1. orthorhombic CuTe(001)/orthorhombic TiSi(210) stack: ML-r²SCAN+rVV10 work function difference (CuTe minus TiSi) 0.20 eV
2. P63/mmc Zn(0001) on P63/mmc Mg(10-10): ML-r²SCAN+rVV10 work function difference (Zn minus Mg) 0.65 eV
3. cubic SrTl(100)/fcc Cu(111) stack, coincidence cell 2: ML-r²SCAN+rVV10 work function difference (SrTl minus Cu) -0.96 eV
4. B2 TiRe(100)/orthorhombic Hf₃AlN(001) stack, coincidence cell 2: ML-r²SCAN+rVV10 work function difference (TiRe minus Hf₃AlN) 0.75 eV
5. Pnnm NiSb2(110) on P4/mmm SrNb4O6(001): ML-r²SCAN+rVV10 work function difference (NiSb₂ minus SrNb₄O₆) 2.14 eV
6. Im-3m Li(100) on Pmmn CuTe(001): ML-r²SCAN+rVV10 work function difference (Li minus CuTe) -1.71 eV
7. tetragonal YSi₂(001)/orthorhombic PtGe(011) stack: ML-r²SCAN+rVV10 work function difference (YSi₂ minus PtGe) -0.33 eV
8. fcc Pt(111)/orthorhombic YSi(010) stack: ML-r²SCAN+rVV10 work function difference (Pt minus YSi) 3.32 eV
9. Pm-3m YbHg(110) on Fm-3m Cu(110), fit 3: ML-r²SCAN+rVV10 work function difference (YbHg minus Cu) -1.17 eV
10. I4/mmm TiGa3(101) on P63/mmc Mg(0001), fit 3: ML-r²SCAN+rVV10 work function difference (TiGa₃ minus Mg) 0.62 eV
11. bcc Li(100)/tetragonal CuAl₂(211) stack: ML-r²SCAN+rVV10 work function difference (Li minus CuAl₂) -1.41 eV
12. AlB2-type YSi₂(10-10)/cubic LaCd(100) stack: ML-r²SCAN+rVV10 work function difference (YSi₂ minus LaCd) 1.79 eV
13. tetragonal Fe₂B(001)/cubic LaNi₂(110) stack: ML-r²SCAN+rVV10 work function difference (Fe₂B minus LaNi₂) 2.52 eV
14. tetragonal Cr₅B₃(101)/Cr₂N(110) (P4₂/mnm) stack: ML-r²SCAN+rVV10 work function difference (Cr₅B₃ minus Cr₂N) 0.64 eV
15. tetragonal MoO₂(100)/hexagonal WN(0001) stack: ML-r²SCAN+rVV10 work function difference (MoO₂ minus WN) 0.95 eV
16. cubic ZrN(100)/trigonal TiSe₂(0001) stack: ML-r²SCAN+rVV10 work function difference (ZrN minus TiSe₂) -3.16 eV
17. η′-Cu₆Sn₅(110)/Zr₂PaN(0001) (P6₃/mmc) stack, coincidence cell 2: ML-r²SCAN+rVV10 work function difference (Cu₆Sn₅ minus Zr₂PaN) 0.10 eV
18. fcc Ag(111)/cubic NbC(100) stack, coincidence cell 2: ML-r²SCAN+rVV10 work function difference (Ag minus NbC) 0.86 eV
19. hexagonal Hf₃Al₃C₅(0001)/cubic ZrIr₃(100) stack: ML-r²SCAN+rVV10 work function difference (Hf₃Al₃C₅ minus ZrIr₃) -1.95 eV
20. hexagonal Zr(0001)/cubic TaC(100) stack: ML-r²SCAN+rVV10 work function difference (Zr minus TaC) 0.78 eV
21. cubic LaPd₃(100)/orthorhombic CrB(111) stack: ML-r²SCAN+rVV10 work function difference (LaPd₃ minus CrB) -0.33 eV
22. Pmmn Ag3Sn(100) on Pnma IrSi(101): ML-r²SCAN+rVV10 work function difference (Ag₃Sn minus IrSi) -0.59 eV
23. orthorhombic LaRh(010)/orthorhombic PdSi(011) stack: ML-r²SCAN+rVV10 work function difference (LaRh minus PdSi) -2.07 eV
24. tetragonal CuAu(101)/bcc Ra(110) stack: ML-r²SCAN+rVV10 work function difference (CuAu minus Ra) 2.60 eV